| compound | method | remark | hole barrier [eV] |
|---|---|---|---|
| Pm-3m FeCo(110) on P-43m Cu3VSe4(100) | ML-r²SCAN+rVV10 with HSE06 band edges | this method failed a lab check | 0.97 |